Machine-learning estimates, not calculations

Task: estimate the estimated r²SCAN+rVV10 result for the K₃Sb(0001)/LaYO₃(110) interface.
Answer: work of interfacial separation 0.8 J/m2

Task: estimate the estimated r²SCAN+rVV10 result for Im-3m Ta(100) on I4/mmm Ca4As2O(103) (remark: this method failed a lab check: work of separation).
Answer: work of interfacial separation 1.8 J/m2

Q: What does estimated r²SCAN+rVV10 give for the Pd₄Se(001)/TiGa₃(112) interface?
A: The work of interfacial separation is 3.7 J/m2.

Task: estimate the estimated r²SCAN+rVV10 result for the AuZn(100)/Ta₂C(011̄1) interface.
Answer: work of interfacial separation 3.1 J/m2

Q: What does estimated r²SCAN+rVV10 give for the AgLaOS(001)/LaYO₃(100) interface?
A: The work of interfacial separation is 1 J/m2.

Task: estimate the estimated r²SCAN+rVV10 result for B-terminated MgB₂(0001) with a Rh(111) overlayer (remark: this method has passed no lab check, and failed one on pairs that react).
Answer: work of separation (WoS) 5.4 J/m2

Q: What does estimated r²SCAN+rVV10 give for the ZnAl₂O₄(100)/ZnSiAs₂(100) interface?
A: The work of interfacial separation is 1.1 J/m2.

Q: What does estimated r²SCAN+rVV10 give for the TaSe₃(102̄)/Ru(0001) interface?
A: The work of interfacial separation is 2 J/m2.

Task: estimate the estimated r²SCAN+rVV10 result for HfSiO₄(101) with a TiAl(101) overlayer (remark: this method failed a lab check: a work of adhesion's change between two substrates).
Answer: work of separation (WoS) 1.8 J/m2

Task: estimate the estimated r²SCAN+rVV10 result for the CuInS₂(101)/GaSe(0001) (P6₃/mmc) interface.
Answer: work of interfacial separation 0.2 J/m2

Q: What does estimated r²SCAN+rVV10 give for the PaAs₂(001)/NaYS₂(0001) interface (remark: this method failed a lab check: work of separation)?
A: The work of interfacial separation is 0.3 J/m2.

Q: What does estimated r²SCAN+rVV10 give for the PrMg₂(111)/WC(101̄1) interface?
A: The work of interfacial separation is 3.1 J/m2.

Q: What does estimated r²SCAN+rVV10 give for Pnma PtSi(011) on Fm-3m LiH(100) (remark: this method failed a lab check: work of separation)?
A: The work of interfacial separation is 0.8 J/m2.

Task: estimate the estimated r²SCAN+rVV10 result for the Ag₂O₃(110)/Sb₂TeSe₂(0001) interface.
Answer: work of interfacial separation 1.4 J/m2

Task: estimate the estimated r²SCAN+rVV10 result for the Mg(101̄0)/W₂C(101) interface.
Answer: work of interfacial separation 2.9 J/m2

Task: estimate the estimated r²SCAN+rVV10 result for the CoGa(110)/NiB(111) interface.
Answer: work of interfacial separation 3.6 J/m2

Q: What does estimated r²SCAN+rVV10 give for the Ni(100)/Ge(100) interface (remark: this method failed a lab check: work of separation)?
A: The work of interfacial separation is 3 J/m2.

Task: estimate the estimated r²SCAN+rVV10 result for the YGe(010)/CaF₂(110) interface (remark: this method failed a lab check: work of separation).
Answer: work of interfacial separation 1.1 J/m2

Task: estimate the estimated r²SCAN+rVV10 result for the Pd₄Se(100)/ScSe(100) interface.
Answer: work of interfacial separation 2.8 J/m2

Task: estimate the estimated r²SCAN+rVV10 result for the LiCl(100)/NaErS₂(101̄4) interface.
Answer: work of interfacial separation 0.4 J/m2

Task: estimate the estimated r²SCAN+rVV10 result for the Cu₃Sn(021)/Ti₅Se₄(110) interface.
Answer: work of interfacial separation 1.1 J/m2

Task: estimate the estimated r²SCAN+rVV10 result for the Pd₇Se₄(110)/CdSiAs₂(110) interface (remark: this method failed a lab check: work of separation).
Answer: work of interfacial separation 1.6 J/m2

Q: What does estimated r²SCAN+rVV10 give for I-42d MgSiAs2(001) on I-4m2 KGa3(112)?
A: The work of interfacial separation is 1.4 J/m2.

Task: estimate the estimated r²SCAN+rVV10 result for P63/mmc Hf3Al3C5(0001) on F-43m BeS(111)A (remark: this method failed a lab check: work of separation).
Answer: work of interfacial separation 2.4 J/m2

Q: What does estimated r²SCAN+rVV10 give for the Nb₃B₂(100)/AgGaS₂(110) interface (remark: this method failed a lab check: work of separation)?
A: The work of interfacial separation is 2.6 J/m2.

Q: What does estimated r²SCAN+rVV10 give for zinc blende-type BN(110) with a Ce(001) overlayer (remark: this method failed its lab check)?
A: The work of separation (WoS) is 1.9 J/m2.

Q: What does estimated r²SCAN+rVV10 give for the cubic La₂O₃(110)/BaMg₂Bi₂(101̄1) interface?
A: The work of interfacial separation is 1 J/m2.

Task: estimate the estimated r²SCAN+rVV10 result for the Hf₃Ge₂(111)/As₂Te₃(100) interface (remark: this method failed a lab check: work of separation).
Answer: work of interfacial separation 2.3 J/m2

Q: What does estimated r²SCAN+rVV10 give for the V₂C(010)/YbHg(110) interface?
A: The work of interfacial separation is 2.8 J/m2.

Task: estimate the estimated r²SCAN+rVV10 result for the TaVO₅(100)/MgF₂(101) interface.
Answer: work of interfacial separation 0.3 J/m2

Q: What does estimated r²SCAN+rVV10 give for Cmcm YGe3(010) on P63/mmc V2AlC(0001)?
A: The work of interfacial separation is 4.1 J/m2.

Q: What does estimated r²SCAN+rVV10 give for La(111) on BaSO4(100) (baryte structure) (remark: this method failed a lab check: a work of adhesion's change between two substrates)?
A: The work of separation (WoS) is 1 J/m2.